Machine-learning estimates, not calculations

Crystal  Symmetry  Case  Method  Result
hafnon, HfSiO4  -  Cl on O's site next to interstitial Be  surrogate HSE06  binding energy of the neutral pair 0.75 eV
4H-SiC  -  Ag_C substitution next to magnesium replacing a silicon atom  estimated HSE06  energy released by the reaction Ag_C(0) + Mg_Si(-2) → Ag_C–Mg_Si(-2) 1.21 eV
monoclinic HfO2  -  one K atom in an interstitial position paired with Zr substituting for Hf at nearest-neighbour distance  estimated HSE06  binding energy of the pair in charge state +1 0.05 eV
tetragonal SrTiO3  -  calcium at a strontium site paired with hafnium substituting for titanium  surrogate HSE06  binding energy (positive if they attract) (between neutral defects) -0.16 eV
monoclinic ZrO2  P21/c  As_O-Se_O pair  surrogate HSE06  defect-pair binding energy for As_O(+2) + Se_O(0) → As_O–Se_O(+2) 1.2 eV
bixbyite In2O3  -  Br_O-Ca_In complex  ML-estimated HSE06  binding energy (positive if they attract) (Br_O(+3) + Ca_In(0) → Br_O–Ca_In(+3)) 1.35 eV
β-Ga2O3  -  vacancy of Ga next to a vacancy of Ga  ML-HSE06  binding energy associated with v_Ga(-2) + v_Ga(-2) → v_Ga–v_Ga(-4) -0.24 eV
zinc-blende SiGe  F-43m  one C atom in place of a host Si atom as a nearest neighbour of Ga on the Si sublattice, an ordered alloy  surrogate HSE06  binding energy at E_F = the conduction band's bottom 0.09 eV
rutile SnO2  -  cadmium in place of one tin atom next to a Mn_i interstitial  estimated HSE06  binding energy (positive if they attract) (Cd_Sn(-2) + Mn_i(+3) → Cd_Sn–Mn_i(+1)) 3.56 eV
wurtzite GaN  -  first-neighbour pair formed by Nb substituting for Ga and one Zr atom in place of a host Ga atom  ML-HSE06  charge-neutral pair binding energy 0.35 eV
zircon (ZrSiO4)  -  Be on the Si sublattice with the F_O substitutional defect as its nearest neighbour  surrogate HSE06  binding energy of the pair in charge state 0 1.44 eV
beta-Si3N4  P63/m  Si at a site normally held by N and the S-on-N substitution side by side  ML-estimated HSE06  complex binding energy for total charge -2 0.3 eV
α-Al2O3  -  one Li atom in an interstitial position and N occupying one O site on neighbouring sites  ML-HSE06  binding energy (attraction positive) for N_O(+3) + Li_i(+1) → N_O–Li_i(+4) -0.9 eV
zinc-blende GaAs  F-43m  complex of one Zn atom in place of a host Ga atom and the F interstitial at nearest-neighbour separation  ML-estimated HSE06  complex binding energy with E_F at the valence band's top 0.43 eV
wurtzite AlN  -  nearest-neighbor pair of a Fe interstitial and Hf substituting for Al  ML-HSE06  binding energy for E_F pinned at the valence band's top -1.37 eV
zinc-blende GaP  -  P interstitial and O on the P sublattice on neighbouring sites  ML-estimated HSE06  binding energy associated with O_P(0) + P_i(-1) → O_P–P_i(-1) 1.68 eV
In0.5Ga0.5As, with In and Ga in alternate (001) planes (the real alloy is mostly random)  -  S on As's site next to W on Ga's site  ML-estimated HSE06  binding energy (positive if they attract) (Fermi level at mid-gap) -0.2 eV
Si2N2O  Cmc21  Be atom at an interstitial site next to an extra, interstitial H atom  ML-estimated HSE06  binding energy when E_F lies at mid-gap 2.51 eV
zinc-blende BAs  -  Ga_B-Ge_B pair  ML-estimated HSE06  binding energy at E_F = mid-gap -0.11 eV
InGaZnO4  P2/m  Te occupying one O site adjacent to substitutional Ag on the Ga site, an ordered alloy  estimated HSE06  binding energy in the neutral charge state 2.32 eV
wurtzite ZnO  -  substitutional Be on the Zn site and interstitial H side by side  ML-HSE06  binding energy (positive if they attract) (Be_Zn(0) + H_i(+1) → Be_Zn–H_i(+1)) 0.42 eV
2H-MoS2  P63/mmc  Se on S's site next to interstitial vanadium (V, which isn't a vacancy)  ML-DFT-HSE06  Eb for EF at midgap (energy released on pairing) -0.04 eV
α-quartz SiO2  -  one Na atom in an interstitial position and the F_i defect on neighbouring sites  ML-predicted HSE06  binding energy (positive if they attract) (F_i(0) + Na_i(+1) → F_i–Na_i(+1)) 0.25 eV
cubic Sc2O3  Ia-3  Ga_Sc-Ti_Sc complex  ML-estimated HSE06  association energy for Ga_Sc(-2) + Ti_Sc(-1) → Ga_Sc–Ti_Sc(-3) -0.2 eV
silicon  -  nearest-neighbor pair of titanium in place of one silicon atom and aluminum at a silicon site  surrogate HSE06  binding energy evaluated at the conduction band's bottom 0.03 eV
diamond  -  complex of a magnesium atom occupying a carbon site and a Cl_i interstitial  ML-predicted HSE06  complex binding energy with E_F at the conduction band's bottom 1.21 eV
germanium  -  Ga_Ge-Be_i pair  ML-estimated HSE06  binding energy (positive if they attract) (Ga_Ge(-1) + Be_i(+2) → Ga_Ge–Be_i(+1)) 0.87 eV
zinc-blende InP  -  Ga-on-P substitution next to Be at a site normally held by In  ML-HSE06  binding energy (positive if they attract) (Fermi level at mid-gap) 0.76 eV
zinc-blende ZnS  -  As substituting for Zn immediately neighbouring the V_Zn defect  ML-predicted HSE06  binding energy (attraction positive) for As_Zn(+1) + v_Zn(-2) → As_Zn–v_Zn(-1) 1.04 eV
hexagonal La2O3  P-3m1  Mg on the La sublattice adjacent to the Si_La substitutional defect  ML-predicted HSE06  fixed-charge binding energy for Mg_La(-1) + Si_La(+1) → Mg_La–Si_La(0) 0.38 eV
cubic Y2O3  Ia-3  B_Y substitution next to a Si atom occupying an Y site  estimated HSE06  pair binding energy (B_Y(-2) + Si_Y(-1) → B_Y–Si_Y(-3)) 1 eV
2H-WSe2  -  Ag on W's site next to Cl on Se's site  estimated HSE06  charge-conserving binding energy for Ag_W(0) + Cl_Se(+1) → Ag_W–Cl_Se(+1) 0.83 eV